Surrogate-model predictions for known or invented materials:

When Mo(110)/N-terminated ε-Fe2N-type Ta2N(−12−11) is calculated with ML-r2SCAN+rVV10 (remark: this method failed a lab check), the work of separation is 4.3 J m⁻². We ran ML-r2SCAN+rVV10 on Bi(0001)/scheelite-type CaWO4(112) (remark: this method failed a lab check) and found that its work of separation is 0.3 J m⁻². When Ba(110)/monoclinic tungsten trioxide-type WO3(−101) is calculated with ML-r2SCAN+rVV10 (remark: this method failed a lab check), the work of separation is 2.7 J m⁻². When Mo(110) on CaCO3(10−14) (calcite structure) is calculated with ML-r2SCAN+rVV10 (remark: this method failed a lab check), the work of separation is 0.9 J m⁻².